Estimates from a network trained on simulations for real and hypothetical materials (not simulated directly):

## La [P6₃/mmc, no. 194], dilute Ag impurity
ML-r²SCAN results
ΔH_sol (elemental solute reference): -0.03 eV

## Sb [R3̄m, no. 166], dilute V impurity
ML-r²SCAN+rVV10 results
ΔH_sol (elemental solute reference): 1.04 eV

## Mo [Im-3m], dilute Ca solute
ML-r²SCAN results
ΔH_sol (elemental solute reference): 2.86 eV

## Sn [I4₁/amd, no. 141], dilute S impurity
ML-r²SCAN results
ΔH_sol (elemental solute reference): 0.02 eV

## Ir [Fm3̄m, no. 225], dilute La impurity
ML-r²SCAN results
ΔH_sol (elemental solute reference): 1.77 eV

## beta-Co, dilute Mg impurity
ML-r²SCAN results
ΔH_sol (elemental solute reference): 0.68 eV

## Ta [P6₃/mmc, no. 194], dilute Mg impurity
ML-r²SCAN results
ΔH_sol (elemental solute reference): 1.02 eV

## α-Cr, dilute Al impurity
ML-r²SCAN results
ΔH_sol (elemental solute reference): -0.40 eV

## Al [P6₃/mmc, no. 194], dilute Ba impurity
ML-r²SCAN results
ΔH_sol (elemental solute reference): 2.82 eV

## Nb [P6₃/mmc, no. 194], dilute Sc impurity
ML-r²SCAN results
ΔH_sol (elemental solute reference): 0.36 eV

## Ti [P6₃/mmc, no. 194], dilute Sb impurity
ML-r²SCAN results
ΔH_sol (elemental solute reference): -1.33 eV

## Mn [Im3̄m, no. 229], dilute Ca impurity
ML-r²SCAN results
ΔH_sol (elemental solute reference): 2.07 eV

## Zr [P6₃/mmc, no. 194], dilute Sc impurity
ML-r²SCAN results
ΔH_sol (elemental solute reference): -0.02 eV

## fcc Rh, dilute Ru impurity
ML-r²SCAN results
ΔH_sol (elemental solute reference): 0.11 eV

## Sc [P6₃/mmc, no. 194], dilute Ti impurity
ML-r²SCAN results
ΔH_sol (elemental solute reference): 0.48 eV

## α-W, dilute Ag impurity
ML-r²SCAN results
ΔH_sol (elemental solute reference): 2.68 eV

## fcc Ni, dilute Se impurity
ML-r²SCAN results
ΔH_sol (elemental solute reference): 0.60 eV

## Sr [Im-3m], dilute Ni solute
ML-r²SCAN results
ΔH_sol (elemental solute reference): 1.02 eV

## Ru [P6₃/mmc, no. 194], dilute Mg impurity
ML-r²SCAN results
ΔH_sol (elemental solute reference): 0.97 eV

## Ag [P6₃/mmc, no. 194], dilute Au impurity
ML-r²SCAN results
ΔH_sol (elemental solute reference): -0.05 eV

## In [I4/mmm], dilute Cu solute
ML-r²SCAN results
ΔH_sol (elemental solute reference): 0.77 eV

## Pd [P6₃/mmc, no. 194], dilute W impurity
ML-r²SCAN results
ΔH_sol (elemental solute reference): -0.74 eV